Surrogate-model predictions

Task: estimate the surrogate r²SCAN+rVV10 result for Zr(0001) bonded to WC-terminated W₂C(110) (remark: this method has passed no lab check, and failed one on pairs that react).
Answer: work of separation 5.21 J/m²